Estimates, from a fitted model

Each compound, then its ML-estimated static dielectric constant
MoCu3Tb4O12 (Pm, no. 6): 15.6
SmVS4: 13.0
CoSc2S4: 13.9
SmB2IO4: 8.5
SnCuBaSi3O10: 7.5
NdCa2Sr2BrO5: 15.1
Zr2P2PdO10: 8.9
ErK5Mo4O16: 8.0
LiSiPO: 9.3
Nb2ScCs3O8: 13.3
BiC2KO6: 12.1
K0.9Rb0.1Cl: 4.80
B3O10PrSr4: 11.1
SrGeN2: 14.9
K6Nd2Zn9CuO16: 10.7
Cs2SeI4: 7.2